{"formula": "In0.375Ga0.625As0.125Sb0.875/In0.5Al0.5As0.625Sb0.375 on GaAs(001)", "xc": "ML-HSE06 with spin–orbit coupling", "estimated first layer's gap [eV]": 0.274}